Machine-learning estimates, not calculations

W(100) (Im-3m) grown on SrNbO3(010) (Pnma) | ML-estimated r2SCAN+rVV10 | separation work: 3.16 J/m^2
TaN-terminated ε-TaN-type TaN(11−21)/Ir(001) interface | ML-estimated r2SCAN+rVV10 (remark: this method has passed no lab check, and failed one on pairs that react) | ideal work of separation (W_sep): 4.34 J/m^2
Ti2InN(0001) (P63/mmc) grown on Nb3Pt(110) (Pm-3n) | ML-estimated r2SCAN+rVV10 | separation work: 5.13 J/m^2
LaMg2(111) (Fd-3m) grown on BP(111)B (F-43m) | ML-estimated r2SCAN+rVV10 (remark: this method failed a lab check: work of separation) | separation work: 3.25 J/m^2
Re(10-10) (P63/mmc) grown on YGe3(001) (Cmcm) | ML-estimated r2SCAN+rVV10 | separation work: 3.36 J/m^2
Mo-terminated MoB2(0001)/Ti(0001) interface | ML-estimated r2SCAN+rVV10 (remark: this method has passed no lab check, and failed one on pairs that react) | ideal work of separation (W_sep): 4.75 J/m^2
CuAl(10-1) (C2/m) grown on NbN(10-11) (P-6m2) | ML-estimated r2SCAN+rVV10 | separation work: 3.07 J/m^2
CuSbS2(001) (Pnma) grown on Bi2O2S(110) (Pnnm) | ML-estimated r2SCAN+rVV10 | separation work: 0.54 J/m^2
Pm-3m ThTe(110) on P21/c Ca3WO6(001) | ML-estimated r2SCAN+rVV10 (remark: this method failed a lab check: work of separation) | separation work: 1.8 J/m^2
YB6(110) (Pm-3m) grown on VB2(10-12) (P6/mmm) | ML-estimated r2SCAN+rVV10 | separation work: 3.73 J/m^2
Cu15Si4(110) (I-43d) grown on Th(110) (Fm-3m) | ML-estimated r2SCAN+rVV10 | separation work: 3.34 J/m^2
ZnSiAs2(110) (I-42d) grown on FeSi(110) (P213) | ML-estimated r2SCAN+rVV10 | separation work: 2 J/m^2
TiB(210)/Rh(111) interface | ML-estimated r2SCAN+rVV10 (remark: this method has passed no lab check, and failed one on pairs that react) | ideal work of separation (W_sep): 5.39 J/m^2
PbSe(111) (Fm-3m) grown on XeF3(10-1) (P21/c) | ML-estimated r2SCAN+rVV10 | separation work: 1.49 J/m^2
Pm-3m CuAu3(111) on Pm-3m NdCd(111) | ML-estimated r2SCAN+rVV10 | separation work: 2.94 J/m^2
Pbcn W2C(111) on R-3m CuInO2(01-12) | ML-estimated r2SCAN+rVV10 (remark: this method failed a lab check: work of separation) | separation work: 2.35 J/m^2
TaNi3(001) (Pmmn) grown on Ag(100) (Fm-3m) | ML-estimated r2SCAN+rVV10 | separation work: 2.74 J/m^2
CoAl(110) on B-ended TiB2(0001) (aluminium diboride structure) | ML-estimated r2SCAN+rVV10 (remark: this method has passed no lab check, and failed one on pairs that react) | ideal work of separation (W_sep): 4.61 J/m^2
Fm-3m LaSb(100) on Fm-3m Pb(100) | ML-estimated r2SCAN+rVV10 | separation work: 0.83 J/m^2
TiAlN2(110) (P4/mmm) [rock salt (100)] grown on MgAu(100) (Pm-3m) | ML-estimated r2SCAN+rVV10 | separation work: 1.38 J/m^2
V3Sb(110) (Pm-3n) grown on V2C(010) (Pbcn) | ML-estimated r2SCAN+rVV10 | separation work: 6.1 J/m^2
Co(0001) (P63/mmc) grown on Cd2GeAs4(100) (Pnma) | ML-estimated r2SCAN+rVV10 (remark: this method failed a lab check: work of separation) | separation work: 1.89 J/m^2
HfSiO4(110) (I41/amd) grown on TmN(100) (Fm-3m) | ML-estimated r2SCAN+rVV10 | separation work: 0.76 J/m^2
InAs(100) (F-43m) grown on GaP(100) (F-43m) | ML-estimated r2SCAN+rVV10 | separation work: 2.05 J/m^2